Machine-learning estimates for real and hypothetical materials (not first-principles results).

Q: What does ML-BEEF-vdW, on RPBE's structures give for a (10-14)-oriented Hf1 N2 Ra1 surface [R-3m, rhombohedral]?
A: The OH adsorption energy (BEEF-vdW) is -0.58 eV.

Q: What does an ML model of the study of adsorption in HSE06+D4 (starting from r2SCAN's structures) give for a (103)-oriented Ge2 La1 Ni2 surface [I4/mmm, tetragonal]?
A: The adsorption energy of hydrogen from HSE06 with the D4 dispersion correction is -0.22 eV.

Task: estimate the ML-DFT-r2SCAN result for a (132)-oriented Nb13 S18 Te2 Ti1 surface [Cm, monoclinic].
Answer: OOH adsorption energy using the regularized-restored SCAN (r²SCAN) functional 2.45 eV

Q: What does an ML model of the study of adsorption in HSE06+D4 (starting from r2SCAN's structures) give for a (110)-oriented Co2 Cr1 Ga3 surface [Pm-3m, cubic]?
A: The adsorption energy of hydrogen from HSE06 with the D4 dispersion correction is -0.43 eV.

Task: estimate the ML model of the study of adsorption in HSE06+D4 (starting from r2SCAN+rVV10's structures) result for a (130)-oriented Ca1 Fe2 O4 surface [Cmcm, orthorhombic].
Answer: ΔE_ads(CO) at the HSE06-D4 level -0.68 eV

Task: estimate the ML-RPBE result for a (112)-oriented Bi2 K1 Sr1 surface [C2/m, monoclinic].
Answer: DFT (RPBE) adsorption energy for H* 0.15 eV

Q: What does an ML model of the study of adsorption in HSE06+D4 (starting from r2SCAN's structures) give for a (001)-oriented Co3 Cr8 Ni1 S16 surface [P-4m2, tetragonal]?
A: The ΔE_ads(OH) at the HSE06-D4 level is 0.26 eV.

Q: What does ML-RPBE give for the (113) surface of Hf3Au2ZnAl6 [P4/mmm]?
A: The DFT (RPBE) adsorption energy for H* is -0.44 eV.

Task: estimate the ML-RPBE result for the (011) surface of Mg3AlN3 [P21/c].
Answer: CO adsorption energy (RPBE) -1.14 eV

Task: estimate the ML-RPBE result for a (101)-oriented Au1 In1 Ti2 surface [P4/mmm, tetragonal].
Answer: DFT (RPBE) adsorption energy for N* -1.78 eV

Q: What does ML-RPBE give for a (110)-oriented Cu1 Fe2 O4 surface [P4122, tetragonal]?
A: The DFT (RPBE) adsorption energy for N* is 1.73 eV.

Task: estimate the ML model of the study of adsorption in HSE06+D4 (starting from r2SCAN+rVV10's structures) result for a (110)-oriented Cu1 Ga1 Te2 surface [I-42d, tetragonal].
Answer: adsorption energy of oxygen from HSE06 with the D4 dispersion correction 1.68 eV